{"formula": "GaAs/Cd0.8125Mg0.1875S0.5625Se0.4375 on GaAs0.875Sb0.125(001)", "xc": "ML-HSE06 with spin–orbit coupling", "remark": "this method failed a lab check", "electron barrier from the first layer into the second [eV]": -0.35}
{"formula": "NaLi₆MoAsO₁₂", "sg": "P1̄, triclinic", "case": "T = 300 K", "xc": "ML-r2SCAN", "isotopically pure lattice thermal conductivity [W/(m K)]": 1.95}
{"formula": "Cu₂Al₂Te₃Se", "sg": "C2, monoclinic", "case": "N at the Te position", "xc": "ML-DD-RSH-CAM", "remark": "further charges may be stable", "transition level above valence band (0/-1) [eV]": 0.06}
{"formula": "amorphous InAlO3 on GaN", "xc": "ML-r²SCAN with hybrid band edges", "remark": "a learned potential made the glass; this method failed a lab check", "electron barrier [eV]": -0.38}
{"formula": "amorphous WO₃/In₂O₃-doped SnO₂ (14.7 mol% WO₃ and 5.3 mol% In₂O₃)", "xc": "ML-r²SCAN+rVV10", "remark": "a learned potential made the glass", "formation energy [eV/atom]": -1.81}
{"formula": "ScY on amorphous ZrO2", "xc": "ML-r2SCAN", "remark": "a learned potential made the glass; this method failed a lab check", "effective work function [eV]": 3.58}
{"formula": "CaSrPb₂O₆", "sg": "Pmn2₁, orthorhombic", "case": "(010) surface", "xc": "ML-r2SCAN", "ionization potential [eV]": 6.43}
{"formula": "C₅H₁₁Cl₃GaN", "sg": "P1̄, triclinic", "xc": "ML-r²SCAN+rVV10", "estimated band gap [eV]": 5.50}
{"formula": "RbCuCl₉F₉", "sg": "R3̄, rhombohedral", "xc": "ML-r²SCAN+U", "bulk modulus [GPa]": 11.8}
{"formula": "Mg₂SnSiN₄", "sg": "Pc, monoclinic", "xc": "ML-r2SCAN", "remark": "without LO-TO splitting", "highest zone-center phonon [cm-1]": 835}
{"formula": "La2Zn12V5", "sg": "R-3m", "case": "(01-12) surface", "xc": "an ML model of the study of adsorption in HSE06+D4 (starting from r²SCAN's structures)", "adsorption energy of H by HSE06+D4 [eV]": -0.93}
{"formula": "Tc₅Sn₇", "sg": "I4mm, tetragonal", "case": "(Tc_Sn + Sn_Tc) defect complex, charge: 0", "xc": "ML-r2SCAN", "energy to exchange two nearby atoms [eV]": 2.16}
{"formula": "bilayer Li₂WSe₄", "xc": "ML-r²SCAN+rVV10", "remark": "this method failed a lab check", "work of separation [J/m²]": 0.205}
{"formula": "YInO₃–BiGaO₃ heterointerface, (001) orientation, at the in-plane lattice constant of CaTiO₃", "xc": "an ML model of a dielectric-dependent hybrid with spin–orbit coupling", "remark": "this method failed a lab check", "hole barrier from the first layer into the second [eV]": -0.79}
{"formula": "ErNi₄As₂", "sg": "P4₂/mnm, tetragonal", "xc": "ML-r2SCAN", "resistivity at 300 K [μΩ cm]": 37.7}
{"formula": "In3Zr on amorphous SiO2", "xc": "ML-r2SCAN", "remark": "a learned potential made the glass; this method failed a lab check", "effective work function [eV]": 4.13}
{"formula": "CuZn (110) on top of TiSi (110)", "xc": "ML-r²SCAN+rVV10", "remark": "this method failed a lab check", "work of separation [J/m²]": 2.53}
{"formula": "NiPdTeO6", "sg": "P-31c", "case": "(0001) surface", "xc": "ML-r2SCAN", "ionization potential [eV]": 7.26}
{"formula": "ordered Zn₀.₇₅Hg₀.₂₅S", "sg": "C2/m, monoclinic", "xc": "ML-r²SCAN+rVV10", "hole mass [m_e]": 0.80}
{"formula": "GaAs channel with an AlO₀.₆N₀.₆ dielectric", "xc": "ML-r²SCAN with hybrid band edges", "remark": "a learned potential made the glass; this method failed a lab check", "electron barrier [eV]": 1.50}
{"formula": "amorphous WO₃-doped GeO₂ (17 mol% WO₃)", "xc": "ML-r²SCAN+rVV10", "remark": "a learned potential made the glass", "Young's modulus [GPa]": 40.6}
{"formula": "La₂Ru₂Au", "sg": "C2/m, monoclinic", "xc": "ML-r2SCAN", "estimated band gap [eV]": 0.00}
{"formula": "Ti₃O₂F₄", "sg": "C2, monoclinic", "xc": "ML-r²SCAN+U", "hole mass [m_e]": 6.9}
{"formula": "ZrPd₃In₂", "sg": "P4/mmm, tetragonal", "xc": "ML-r2SCAN", "shear modulus [GPa]": 39.0}